ML-r2SCAN with HSE06 band edges gives a vacancy on the O sublattice in ScMoSbO₆ (P1̄) (remark: further charges may be stable) a (0/+) donor level above the valence band of 2.55 eV. ML-r2SCAN with HSE06 band edges predicts that P on Zn's site in Zn3SeP2 (Cc) (remark: further charges may be stable) has a (0/+) donor level above the valence band of 0.88 eV. ML-DD-RSH-CAM predicts that a H interstitial in GaSiSb (Pmn2₁) (remark: further charges may be stable) has a (0/+) donor level above the valence band of 0.21 eV. ML-HSE06 gives N on O's site in V2O5 (P1) (remark: further charges may be stable) a (0/+) donor level above the valence band of 1.14 eV. ML-HSE06 gives a H interstitial in dibismuth triselenide (Bi₂Se₃) (C2/m) (remark: further charges may be stable) a (0/+) donor level above the valence band of 0.83 eV. ML-DD-RSH-CAM predicts that a vacancy on the N sublattice in ZnGa₂CN₄ (I4̄2m) (remark: further charges may be stable) has a (0/+) donor level above the valence band of 3.33 eV. ML-DD-RSH-CAM predicts that interstitial H in ZnTiO3 (R-3) (remark: further charges may be stable) has a (0/+) donor level above the valence band of 4.44 eV. ML-r2SCAN with HSE06 band edges predicts that Ni at the Ga position in barium gallium oxide BaGa₄O₇ (Pmn2₁) (remark: further charges may be stable) has a (0/+) donor level above the valence band of 1.03 eV. ML-r2SCAN+rVV10 with HSE06 band edges predicts that F on S's site in Bi2Se2S (R3m) (remark: further charges may be stable) has a (0/+) donor level above the valence band of 1.09 eV. ML-HSE06 gives a Se-on-Mg antisite in Mg₃Si₂Ge₄Se₁₅ (P2₁) (remark: further charges may be stable) a (0/+) donor level above the valence band of 0.58 eV. ML-r2SCAN+rVV10 with HSE06 band edges gives Zr on La's site in BaLaAuSeS2 (Cmcm) (remark: further charges may be stable) a (0/+) donor level above the valence band of 1.79 eV. ML-DD-RSH-CAM gives a H interstitial in calcium gallium nitride Ca₆GaN₅ (P6₃/mcm) (remark: further charges may be stable) a (0/+) donor level above the valence band of 2.09 eV.